| compound | symmetry | case | theory | remark | result |
|---|---|---|---|---|---|
| Mg2HClO6 | No. 8 | - | ML-r²SCAN | - | estimated band gap 5.4 eV |
| GaHfAu2 | No. 225 | - | ML-r²SCAN | - | αV/3 at 300 K 16 ppm/°C |
| Zr3Mg2O8 | No. 186 | substitutional Li impurity at the Mg site (Li_Mg), optimal growth conditions for forming the defect | ML-r2SCAN with HSE06 band edges | further charges may be stable | formation energy (EF = Eg/2) 0.3 eV |
| Nb3HfC4 | No. 221 | - | ML-LDA | - | compression modulus 320 GPa |